Sc5O2 in Cmcm, #63
functional: ML-DFT-PBEsol
bulk modulus B0: 97 GPa

NaGe3N4 in Aea2
functional: ML-r²SCAN+rVV10
bulk modulus B0: 137 GPa